formula; symmetry; functional; highest LO frequency of the IR-active modes [cm^-1]
Zn2Al5P5S2; P2_1, no. 4; ML-r²SCAN; 516
Rb2Se; Fm-3m, no. 225; ML-r2SCAN+rVV10 and r2SCAN; 138
CsHf2(AsO4)3; R-3c; ML-r²SCAN; 1003
Cd32KCs7As24; P-1, no. 2; ML-r2SCAN and r2SCAN+rVV10; 211